Values estimated by a neural network for real and hypothetical materials (not simulated directly).

ML-r²SCAN run on V4Cr3Fe2 [P-3m1] finished: mean linear thermal expansion at 300 K = 10.3 ppm/K
ML-r2SCAN, quasi-harmonic to first order run on Al7FeSi4S4 [P1] finished: mean linear thermal expansion at 300 K by r2SCAN = 5.9 10⁻⁶/K